## LuBi2O3F3 (Cc), (010) surface, from the bulk band edges
ML-r2SCAN results
IP: 6.71 eV

## (100)-oriented orthorhombic Ba₅P₄ surface (Pnma), from the bulk band edges
ML-r²SCAN+rVV10 results
IP: 2.26 eV

## (010)-oriented orthorhombic Al₇Sr₉NaRb₂P₁₄ surface (Pmm2), from the bulk band edges
ML-HSE06 results
IP: 1.84 eV

## YWO4Br (P-1), (10-1) surface, from the bulk band edges
ML-HSE06 results
IP: 7.94 eV

## (112̄0)-oriented hexagonal Bi₃TeO₉B surface (P6₃), from the bulk band edges
ML-HSE06 results
IP: 6.76 eV

## (011)-oriented orthorhombic Al₂SiO₅ surface (Cmcm), from the bulk band edges
ML-HSE06 results
IP: 8.50 eV

## (011)-oriented triclinic ScAsSe₂S₂ surface (P1̄), from the bulk band edges
ML-HSE06 results
IP: 6.69 eV

## Tl3In3Si3C2F26 (Pn-3), (100) surface, from the bulk band edges
ML-HSE06 results
IP: 9.67 eV

## (210)-oriented orthorhombic ordered Sc₀.₅In₀.₅N surface (Pna2₁), from the bulk band edges
ML-HSE06 results
IP: 5.35 eV

## (001)-oriented orthorhombic BeCdS₂ surface (Pmc2₁), from the bulk band edges
ML-HSE06 results
IP: 6.36 eV

## (116)-oriented tetragonal NiTiBaP₂ surface (I4̄m2), from the bulk band edges
ML-HSE06 results
IP: 3.66 eV

## MgThGe3O9 (R-3), (01-15) surface, from the bulk band edges
ML-r2SCAN results
IP: 7.80 eV

## CsTb2Ag3Te5 (Cmcm), (010) surface, from the bulk band edges
ML-HSE06 results
remark: 4f levels left out
IP: 2.69 eV

## (110)-oriented cubic Y₄C₃ surface (I4̄3d), from the bulk band edges
ML-HSE06 results
IP: 3.31 eV

## (100)-oriented orthorhombic Cu₂GeTeS₂ surface (Imm2), from the bulk band edges
ML-HSE06 results
IP: 5.42 eV

## (201̄)-oriented monoclinic Li₆O₄ surface (C2/m), from the bulk band edges
ML-r2SCAN results
IP: 3.77 eV

## tetragonal Ce₂O₂Te (cerium oxytelluride) (I4/mmm), (001) face, from the bulk band edges
ML-r2SCAN results
IP: 4.73 eV

## (102)-oriented tetragonal Bi₂B₃Br₃ surface (I4/mcm), from the bulk band edges
ML-HSE06 results
IP: 5.97 eV

## (101)-oriented tetragonal MnCu₂SiSe₄ surface (I4̄2m), from the bulk band edges
ML-HSE06 results
IP: 5.82 eV

## La4Ti3O12 (R-3), (10-11) surface, from the bulk band edges
ML-HSE06 results
IP: 6.79 eV

## (101̄1)-oriented trigonal Y₂CaO₆ surface (P3̄1m), from the bulk band edges
ML-r2SCAN results
IP: 5.73 eV

## (001)-oriented monoclinic WMoO₅F₂ surface (P2/m), from the bulk band edges
ML-r²SCAN+U results
IP: 9.09 eV

## Ta2Ru3Ge2 (R3m), (11-20) surface, from the bulk band edges
ML-HSE06 results
IP: 4.54 eV

## RbInW2O8 (P-3m1), (10-11) surface, from the bulk band edges
ML-HSE06 results
IP: 8.59 eV

## Sr2ZnSb2 (Ibam), (211) surface, from the bulk band edges
ML-r²SCAN+rVV10 results
IP: 3.40 eV

## (100)-oriented orthorhombic Ca₂SrS₃ surface (Immm), from the bulk band edges
ML-r²SCAN+rVV10 results
IP: 4.91 eV

## (0001)-oriented trigonal Cu₂Mg₂Ba₃P₄ surface (P3̄m1), from the bulk band edges
ML-r2SCAN results
IP: 2.13 eV

## (0001)-oriented hexagonal AgCs₃O surface (P6₃/mmc), from the bulk band edges
ML-HSE06 results
IP: 2.92 eV

## (001)-oriented monoclinic Sc₂Se₂O₁₀Te surface (P2₁/c), from the bulk band edges
ML-HSE06 results
IP: 8.30 eV

## LaInPO (R-3m), (0001) surface, from the bulk band edges
ML-HSE06 results
IP: 3.89 eV

## Sn3SSe2 (P3m1), (01-11) surface, from the bulk band edges
ML-HSE06 results
IP: 4.24 eV

## (131)-oriented monoclinic CsGe₂SiAsP₂ surface (C2/m), from the bulk band edges
ML-r²SCAN+rVV10 results
IP: 4.22 eV